1. Zn2CdS4 in Cc, No. 9, (111) slab: an ML model of the study of adsorption in HSE06 (starting from r²SCAN's structures) adsorption energy of CO by HSE06 -0.49 eV
2. CaBeZnN2 in P2/c, No. 13, (100) slab: ML-r2SCAN ionization energy 3.27 eV
3. a-As41Sb8Se51: ML-r²SCAN+D3 (remark: a learned potential made the glass) formation energy -0.03 eV/atom
4. amorphous 54.5Al2O3·37.4MgO·8.1Lu2O3: ML-r²SCAN with HSE06's shift (remark: a learned potential made the glass; this method failed a lab check) estimated Tauc gap 5.32 eV
5. stack with a mixed oxide of lanthanum (75%) and cerium (25%) between amorphous SiO2 and amorphous HfO2: ML-r2SCAN (remark: a learned potential made the glass; this method failed a lab check; the HfO2 is largely crystalline) threshold shift -0.578 V
6. CsCuCl2 in R-3m: ML-r²SCAN+rVV10 hole mass 11.8 m_e
7. a-Ga17Si24B59 (2.218 g/cm3): ML-r²SCAN+rVV10 (remark: a learned potential made the glass) Young's modulus 157 GPa
8. Na2GdScO4 in I-4m2: ML-r2SCAN estimated band gap 4.11 eV
9. a-Te17S83: ML-r²SCAN+D3 (remark: a learned potential made the glass) formation energy 0.08 eV/atom
10. ScNi6Si4 in Cc, (010) surface: ML-r2SCAN surface energy 1.85 J/m²
11. YbCoB5O10 in P-1, No. 2: ML-r²SCAN+U and HSE06 electronic permittivity 2.91
12. a-B0.6Si0.4O1.174N0.351: ML-r²SCAN+rVV10 (remark: a learned potential made the glass) formation energy -2.24 eV/atom